Approximate values from a learned model for materials that may not exist (not calculations).

amorphous B54Li23Si23 oxide; ML-r2SCAN+rVV10 (remark: a learned potential made the glass); E_form -2.64 eV/atom
amorphous Si0.46Mg0.41B0.13O1.525; ML-r2SCAN+rVV10 (remark: a learned potential made the glass); E_form -2.93 eV/atom
amorphous Ga0.11Te0.16Se0.73; ML-r2SCAN+rVV10 (remark: a learned potential made the glass); E_form -0.09 eV/atom
amorphous Al72W18O10 at 2.374 g/cm³; ML-r2SCAN+rVV10 (remark: a learned potential made the glass); E_form -0.22 eV/atom
amorphous Sn0.34Ge0.31Si0.2Se0.15; ML-r2SCAN+rVV10 (remark: a learned potential made the glass); E_form 0.07 eV/atom
amorphous Fe73P18Ti9; ML-r²SCAN (remark: a learned potential made the glass); E_form -0.17 eV/atom
amorphous Si41Hf24Ge23P12 oxide; ML-r2SCAN+rVV10 (remark: a learned potential made the glass); E_form -2.75 eV/atom
Fe0.77Ti0.1P0.13 glass; ML-r²SCAN (remark: a learned potential made the glass); E_form -0.11 eV/atom
amorphous Ge26Si4S53Te17; ML-r2SCAN+rVV10 (remark: a learned potential made the glass); E_form -0.25 eV/atom
amorphous Hf0.58Zn0.3Ta0.12O1.76; ML-r2SCAN+rVV10 (remark: a learned potential made the glass); E_form -3.16 eV/atom
amorphous Si57H24N19 at 1.936 g/cm³; ML-r2SCAN+rVV10 (remark: a learned potential made the glass); E_form -0.18 eV/atom
amorphous Si69Sr22Cr9 oxide; ML-r2SCAN+rVV10 (remark: a learned potential made the glass); E_form -3.02 eV/atom
amorphous Ge0.12Sb0.33Te0.25Se0.3; ML-r2SCAN+rVV10 (remark: a learned potential made the glass); E_form -0.07 eV/atom
amorphous Hf0.7Ti0.2Zr0.1O2; ML-r2SCAN+rVV10 (remark: a learned potential made the glass); E_form -3.65 eV/atom
amorphous Sb0.3Te0.43Se0.27; ML-r2SCAN+rVV10 (remark: a learned potential made the glass); E_form -0.05 eV/atom
amorphous Na0.7N0.23O0.07 (2.291 g/cc); ML-r2SCAN+rVV10 (remark: a learned potential made the glass); E_form -0.43 eV/atom
Ni0.71Hf0.21Si0.08 glass; ML-r²SCAN (remark: a learned potential made the glass); E_form -0.37 eV/atom
amorphous LaBOxNy (La:B = 60:40, O:N = 95:5); ML-r2SCAN+rVV10 (remark: a learned potential made the glass); E_form -3.29 eV/atom
amorphous Al42Nb33B25 oxide; ML-r2SCAN+rVV10 (remark: a learned potential made the glass); E_form -2.89 eV/atom
amorphous Ta0.27As0.26Se0.29S0.18; ML-r2SCAN+rVV10 (remark: a learned potential made the glass); E_form -0.59 eV/atom
amorphous LaHfGaOxNy (La:Hf:Ga = 51:39:10, O:N = 64:36); ML-r2SCAN+rVV10 (remark: a learned potential made the glass); E_form -2.82 eV/atom
amorphous Zr0.39Ba0.37Ti0.24O1.63; ML-r2SCAN+rVV10 (remark: a learned potential made the glass); E_form -3.48 eV/atom
amorphous Li0.39Se0.35S0.26; ML-r2SCAN+rVV10 (remark: a learned potential made the glass); E_form -0.63 eV/atom
amorphous Ge0.21Si0.09Se0.7; ML-r2SCAN+rVV10 (remark: a learned potential made the glass); E_form -0.23 eV/atom
amorphous Sb0.04Te0.46Se0.5; ML-r2SCAN+rVV10 (remark: a learned potential made the glass); E_form 0.09 eV/atom
amorphous Al35Si29B26La10 oxynitride with 48% N; ML-r2SCAN+rVV10 (remark: a learned potential made the glass); E_form -2.11 eV/atom
amorphous Co50Si50 oxide; ML-r2SCAN+rVV10 (remark: a learned potential made the glass); E_form -2.47 eV/atom
amorphous C23Co24Ga33B20 at 2.867 g/cm³; ML-r2SCAN+rVV10 (remark: a learned potential made the glass); E_form 0.26 eV/atom
Zr0.41Ta0.24Cu0.16P0.19 glass; ML-r²SCAN (remark: a learned potential made the glass); E_form -0.43 eV/atom
amorphous P0.81B0.14Zr0.05O2.335; ML-r2SCAN+rVV10 (remark: a learned potential made the glass); E_form -2.35 eV/atom
amorphous Ti oxynitride with 17% N; ML-r2SCAN+rVV10 (remark: a learned potential made the glass); E_form -2.96 eV/atom
W0.66Nb0.03B0.31 glass; ML-r²SCAN (remark: a learned potential made the glass); E_form 0.09 eV/atom